# Estimates from a network trained on simulations for materials that may not exist

With ML-HSE, we obtain for the oxygen self-interstitial (O<sub>i</sub>) in Lu<sub>11</sub>O<sub>15</sub>P (P1, triclinic) (remark: further charges may be stable) a (1-/0) charge transition level below the CBM of 2.4 eV.